Machine-learning estimates, not calculations

ML-r2SCAN+rVV10 predicts that cubic MgAg(100) on a rhombohedral AlF3(10-14) substrate (remark: this method failed a lab check: work of separation) has a separation work of 0.76 J/m². ML-r2SCAN+rVV10 gives R-3m CsICl2(01-12) on P4mm BaTiO3(110) a separation work of 0.5 J/m². ML-r2SCAN+rVV10 predicts that trigonal CaO2H2(0001) on an orthorhombic TlF(001) substrate has a separation work of 0.33 J/m². ML-r2SCAN+rVV10 predicts that monoclinic Pt5Se4(001) on a tetragonal WSi2(101) substrate has a separation work of 1.66 J/m². ML-r2SCAN+rVV10 gives trigonal Sc2C(0001) on a cubic ScPt3(110) substrate a separation work of 4.52 J/m². ML-r2SCAN+rVV10 gives orthorhombic SrSn(010) on a hexagonal BaAg5(10-10) substrate a separation work of 1.14 J/m². ML-r2SCAN+rVV10 gives monoclinic TaAs2(20-1) on a tetragonal Ni3P(110) substrate a separation work of 2.07 J/m². ML-r2SCAN+rVV10 gives cubic SrHg(100) on a cubic ZrN(100) substrate a separation work of 1.27 J/m². ML-r2SCAN+rVV10 gives Pmmn Ag3Sn(021) on Pnma TlAgTe(101) (remark: this method failed a lab check: work of separation) a separation work of 0.87 J/m². ML-r2SCAN+rVV10 predicts that B27-TiB(001) on a fcc Cu(110) substrate has a separation work of 3.66 J/m². ML-r2SCAN+rVV10 gives tetragonal TeO2(101) on a cubic GaN(110) substrate a separation work of 1.17 J/m². ML-r2SCAN+rVV10 gives Fm-3m DyH2(110) on Pbcn Mo2C(010) a separation work of 2.81 J/m². ML-r2SCAN+rVV10 predicts that α-Ta(110) on a trigonal Hf2N2S(0001) substrate (remark: this method failed a lab check: work of separation) has a separation work of 3.25 J/m². ML-r2SCAN+rVV10 gives trigonal SiO2(10-10) on an orthorhombic PdF4(010) substrate a separation work of 2.85 J/m². ML-r2SCAN+rVV10 predicts that hexagonal LiPd(10-10) on a hexagonal Ru(10-11) substrate has a separation work of 3.79 J/m². ML-r2SCAN+rVV10 predicts that Im-3m W(100) on Pbcn Mo2C(111) has a separation work of 5.46 J/m². ML-r2SCAN+rVV10 predicts that P-3m1 Ni2In3(0001) on P21/m In6S7(001) (remark: this method failed a lab check: work of separation) has a separation work of 1.11 J/m². ML-r2SCAN+rVV10 predicts that P63/mmc Re(0001) on Pm-3m ScAl3(111) has a separation work of 3.99 J/m². ML-r2SCAN+rVV10 gives hcp Er(10-10) on a hexagonal NbAu2(10-10) substrate a separation work of 3.81 J/m². ML-r2SCAN+rVV10 gives hexagonal NbSi2(10-10) on a trirutile Bi2MgO6(100) substrate (remark: this method failed a lab check: work of separation) a separation work of 4.59 J/m². ML-r2SCAN+rVV10 predicts that Fm-3m Pt(111) on R-3m RbSmO2(0001) (remark: this method failed a lab check: work of separation) has a separation work of 0.71 J/m². ML-r2SCAN+rVV10 gives cubic ScSe(100) on a CrB-type NiB(111) substrate a separation work of 1.89 J/m². ML-r2SCAN+rVV10 gives tetragonal CuAu(001) on a cubic Ir(100) substrate a separation work of 4.67 J/m². ML-r2SCAN+rVV10 gives R-3m NaHoS2(0001) on I41/amd YPO4(100) a separation work of 0.44 J/m². ML-r2SCAN+rVV10 predicts that orthorhombic CoAsS(010) on an orthorhombic Sb2Se3(100) substrate has a separation work of 0.46 J/m². ML-r2SCAN+rVV10 gives A15 Nb3Au(100) on a tetragonal AgYTe2(001) substrate (remark: this method failed a lab check: work of separation) a separation work of 1.84 J/m². ML-r2SCAN+rVV10 gives β-Ta2N(0001) on a CsCl-type PrHg(111) substrate a separation work of 3.01 J/m². ML-r2SCAN+rVV10 predicts that hexagonal SrPd5(10-10) on a rhombohedral Bi(0001) substrate has a separation work of 2.11 J/m². ML-r2SCAN+rVV10 gives tetragonal FePt(100) on a tetragonal Fe2B(001) substrate a separation work of 4.81 J/m². ML-r2SCAN+rVV10 gives cubic Ir(110) on a trigonal Ni2In3(0001) substrate a separation work of 4.07 J/m². ML-r2SCAN+rVV10 predicts that cubic MgTe2(110) on a cubic Rb2PtCl6(110) substrate has a separation work of 0.28 J/m². ML-r2SCAN+rVV10 gives pyrite-type CuS2(100) on an orthorhombic SiS2(010) substrate (remark: this method failed a lab check: work of separation) a separation work of 0.33 J/m².